# Machine-learning estimates (not simulated directly)

Be2SnGeAs4 (No. 82), Si on the Ge site, growth conditions giving the lowest defect formation energy | ML-r2SCAN with HSE06 band edges (remark: further charges may be stable) | formation energy for EF in the middle of the band gap: 0.04 eV
Ag2CdSiSe4 (No. 121), B on the Si site, growth conditions giving the lowest defect formation energy | ML-r2SCAN+rVV10 with HSE06 band edges (remark: further charges may be stable) | formation energy for EF in the middle of the band gap: 0.66 eV
AgVO3·H2O (No. 62), Cl on the O site, growth conditions giving the lowest defect formation energy | ML-r2SCAN+rVV10 with HSE06 band edges (remark: further charges may be stable) | formation energy for EF in the middle of the band gap: 0.91 eV
GeSi3O8 (No. 154), O self-interstitial, growth conditions giving the lowest defect formation energy | ML-r2SCAN with HSE06 band edges (remark: further charges may be stable) | formation energy for EF in the middle of the band gap: 3.28 eV
Ba2SrTi6Zn3N12 (P3121), interstitial Ni, in the growth that favours it most | ML-r2SCAN with HSE06 band edges (remark: further charges may be stable) | formation energy for EF in the middle of the band gap: 2.28 eV
AlSiSe3 (No. 162), C on the Se site, growth conditions giving the lowest defect formation energy | ML-r2SCAN+rVV10 with HSE06 band edges (remark: further charges may be stable) | formation energy for EF in the middle of the band gap: 3.55 eV
BaAl(BO3)F2 (No. 190), Na on the Ba site, growth conditions giving the lowest defect formation energy | ML-r2SCAN with HSE06 band edges (remark: further charges may be stable) | formation energy for EF in the middle of the band gap: -0.18 eV
SrSnS3 (No. 62), Fe on the Sr site, growth conditions giving the lowest defect formation energy | ML-r2SCAN with HSE06 band edges (remark: further charges may be stable) | formation energy for EF in the middle of the band gap: 1.15 eV
CuAlS2 (No. 111), H in an interstitial position | an ML model of the study of a defect (r2SCAN, against HSE06's band edges) (remark: further charges may be stable) | defect formation energy at mid-gap under the most favorable growth conditions: 1.81 eV
LaHfTaTi2O10 (No. 14), F on the O site, growth conditions giving the lowest defect formation energy | ML-r2SCAN with HSE06 band edges (remark: further charges may be stable) | formation energy for EF in the middle of the band gap: -1.25 eV
zircon-type HfSiO4, vacant Hf site, growth conditions giving the lowest defect formation energy | ML-r2SCAN with HSE06 band edges (remark: further charges may be stable) | formation energy for EF in the middle of the band gap: 3.42 eV
Li3SbS4 (No. 31), Li on the Sb site, growth conditions giving the lowest defect formation energy | ML-r2SCAN+rVV10 with HSE06 band edges (remark: further charges may be stable) | formation energy for EF in the middle of the band gap: 2.45 eV
Al5Ga5C6N2 (No. 1), C on the N site, growth conditions giving the lowest defect formation energy | ML-r2SCAN with HSE06 band edges (remark: further charges may be stable) | formation energy for EF in the middle of the band gap: 0.42 eV
CsBa2Ti7NO19 (Cc), interstitial H, in the growth that favours it most | ML-r2SCAN with HSE06 band edges (remark: further charges may be stable) | formation energy for EF in the middle of the band gap: -0.14 eV
SrCaGe (No. 62), vacant Ca site, growth conditions giving the lowest defect formation energy | ML-r2SCAN with HSE06 band edges (remark: further charges may be stable) | formation energy for EF in the middle of the band gap: 1.37 eV
CaSc2O4 (No. 227), vacant Sc site, growth conditions giving the lowest defect formation energy | ML-r2SCAN with HSE06 band edges (remark: further charges may be stable) | formation energy for EF in the middle of the band gap: 2.09 eV
MgAl2Se4 (No. 166), Mn on the Mg site, growth conditions giving the lowest defect formation energy | ML-r2SCAN+rVV10 with HSE06 band edges (remark: further charges may be stable) | formation energy for EF in the middle of the band gap: -0.22 eV
RbAgSe4 (No. 19), Cl on the Se site, growth conditions giving the lowest defect formation energy | ML-r2SCAN+rVV10 with HSE06 band edges (remark: further charges may be stable) | formation energy for EF in the middle of the band gap: 1.27 eV
Mg3HgS4 (No. 215), Hg on the Mg site, growth conditions giving the lowest defect formation energy | ML-r2SCAN with HSE06 band edges (remark: further charges may be stable) | formation energy for EF in the middle of the band gap: 0.07 eV
orthorhombic ZnAs, Ir on the As site, growth conditions giving the lowest defect formation energy | ML-r2SCAN with HSE06 band edges (remark: further charges may be stable) | formation energy for EF in the middle of the band gap: 2.31 eV
InGaN2 (No. 186), Hg on the In site | an ML model of the study of a defect (r2SCAN+rVV10, against HSE06's band edges) (remark: further charges may be stable) | defect formation energy at mid-gap under the most favorable growth conditions: 3.08 eV
In3GaO6 (No. 206), H in an interstitial position | an ML model of the study of a defect (r2SCAN, against HSE06's band edges) (remark: further charges may be stable) | defect formation energy at mid-gap under the most favorable growth conditions: -0.36 eV
kesterite Cu2ZnGeTe4, Au on the Zn site, growth conditions giving the lowest defect formation energy | ML-r2SCAN+rVV10 with HSE06 band edges (remark: further charges may be stable) | formation energy for EF in the middle of the band gap: 0.28 eV
Li7TaO6 (No. 146), Ta on the Li site, growth conditions giving the lowest defect formation energy | ML-r2SCAN with HSE06 band edges (remark: further charges may be stable) | formation energy for EF in the middle of the band gap: 1.03 eV
BaCaMgP2 (No. 156), vacant Ca site, growth conditions giving the lowest defect formation energy | ML-r2SCAN with HSE06 band edges (remark: further charges may be stable) | formation energy for EF in the middle of the band gap: 2.27 eV
GeO2 (Pbcn), B on Ge's site, in the growth that favours it most | ML-r2SCAN with HSE06 band edges (remark: further charges may be stable) | formation energy for EF in the middle of the band gap: 2.53 eV
Ag2In2TeSe3 (No. 5), F on the Se site, growth conditions giving the lowest defect formation energy | ML-r2SCAN+rVV10 with HSE06 band edges (remark: further charges may be stable) | formation energy for EF in the middle of the band gap: 1.18 eV
ZnBeSe2 (No. 122), Ni on the Se site, growth conditions giving the lowest defect formation energy | ML-r2SCAN with HSE06 band edges (remark: further charges may be stable) | formation energy for EF in the middle of the band gap: 2.61 eV
Ba2BiInSe5 (No. 36), Ho on the Bi site, growth conditions giving the lowest defect formation energy | ML-r2SCAN+rVV10 with HSE06 band edges (remark: further charges may be stable) | formation energy for EF in the middle of the band gap: 0.10 eV
Sr3Ga3SbSi2O14 (P321), interstitial Ga | an ML model of the study of a defect (r2SCAN, against HSE06's band edges) (remark: further charges may be stable) | defect formation energy at mid-gap under the most favorable growth conditions: 2.78 eV
LaSc2In3Se6 (No. 12), Ga on the In site, growth conditions giving the lowest defect formation energy | ML-r2SCAN+rVV10 with HSE06 band edges (remark: further charges may be stable) | formation energy for EF in the middle of the band gap: 0.36 eV
Si6As8Se3 (No. 157), Se self-interstitial, growth conditions giving the lowest defect formation energy | ML-r2SCAN with HSE06 band edges (remark: further charges may be stable) | formation energy for EF in the middle of the band gap: 1.54 eV